| Compound | Symmetry | Method | Reflectivity at 650 nm [%] |
|---|---|---|---|
| La2RuAl | P63cm | ML-DFT (r2SCAN) | 54 |
| Pd$_2$TaAl | P4/mmm, No. 123 | ML-DFT (r2SCAN) | 61 |
| Pr2VAlN | P3 | ML-DFT (r2SCAN) | 53 |
| AlRhPt$_4$ | P4/mmm, No. 123 | ML-DFT (r2SCAN) | 71 |
| SrAg$_{12}$ | I4/mmm, No. 139 | ML-DFT (r2SCAN) | 88 |
| Nb$_4$SiC$_2$P | P$\bar{6}$m2, No. 187 | ML-DFT (r2SCAN) | 56 |
| Cr$_2$NiRh | P4/mmm, No. 123 | ML-DFT (r2SCAN) | 58 |
| Fe8CoIr5 | I4/mmm | ML-DFT (r2SCAN) | 55 |
| Zr$_9$TiSn$_{15}$W | C2/m, No. 12 | ML-DFT (r2SCAN) | 54 |
| Ca$_7$Zn$_3$Ni$_2$Ge$_{12}$ | Cmcm, No. 63 | ML-DFT (r2SCAN) | 47 |
| In$_2$AuB$_6$ | Pbam, No. 55 | ML-DFT (r2SCAN) | 52 |
| La2AgY7 | Pbcn | ML-DFT (r2SCAN) | 59 |
| TaPb$_2$ | C2/m, No. 12 | ML-DFT (r2SCAN) | 56 |
| Ca12Bi4N3Se | Im-3m | ML-r2SCAN+rVV10 | 27 |
| Y$_4$NiP$_6$Pd$_8$Rh | P4mm, No. 99 | ML-DFT (r2SCAN) | 49 |
| NbZrCN | Pmm2 | ML-DFT (r2SCAN) | 62 |
| Au$_2$Sb$_3$ | R$\bar{3}$m, No. 166 | ML-r2SCAN+rVV10 | 85 |
| SrAl$_8$Cr$_7$Pd$_2$Rh$_{14}$ | P1, No. 1 | ML-DFT (r2SCAN) | 58 |
| ZrW4Mo5 | P4/mmm | ML-DFT (r2SCAN) | 61 |
| Ti4WC4 | I4/m | ML-DFT (r2SCAN) | 50 |
| YCu$_4$Ta | F$\bar{4}$3m, No. 216 | ML-DFT (r2SCAN) | 61 |
| Ta$_2$FrIr | P4$_2$/mmc, No. 131 | ML-DFT (r2SCAN) | 49 |
| UNb$_2$S$_6$ | C2/m, No. 12 | ML-r2SCAN+rVV10 | 36 |
| La$_8$Ni$_5$Ir | I$\bar{4}$, No. 82 | ML-DFT (r2SCAN) | 57 |
| La$_3$Fe$_3$Ni$_2$Ir | P4, No. 75 | ML-DFT (r2SCAN) | 57 |
| Ca$_3$Ag$_7$Y$_4$ | C2/m, No. 12 | ML-DFT (r2SCAN) | 65 |
| orthorhombic Mg8BCu2 | Immm, #71 | ML-DFT (r2SCAN) | 71 |
| Ca$_2$PdAl$_7$ | P$\bar{4}$m2, No. 115 | ML-DFT (r2SCAN) | 59 |
| Ca4ZnGa2 | C2/m | ML-DFT (r2SCAN) | 62 |
| Zn$_2$Sn$_6$GeIr$_{24}$ | Immm, No. 71 | ML-DFT (r2SCAN) | 62 |
| Ba$_3$In$_9$Cu$_7$Si$_8$ | C2/m, No. 12 | ML-DFT (r2SCAN) | 63 |
| YCo$_5$Sb$_2$Te$_{12}$Rh$_2$ | Pc, No. 7 | ML-r2SCAN+rVV10 | 51 |